# Estimates from a network trained on simulations for materials that may not exist

With ML-DFT-HSE06, we obtain for monoclinic C13H19NO3 [P21, monoclinic] a predicted band gap of 5.12 eV. With ML-r2SCAN+U, we obtain for orthorhombic Li2NiO2 a mean electron mass of 1.38 m_e.